A fitted model's guesses

compound & theory & result \\
\hline
cubic SrS(100)/orthorhombic InVO$_{4}$(010), coincidence cell 2 & ML-r2SCAN+rVV10 with HSE06 band edges & valence-band edge of SrS above that of InVO$_{4}$ 2.75 eV \\
rhombohedral InSe(0001)/trigonal Si$_{3}$N$_{4}$(10$\bar{1}$0) & ML-r2SCAN+rVV10 with HSE06 band edges & valence-band edge of InSe above that of Si$_{3}$N$_{4}$ 0.47 eV \\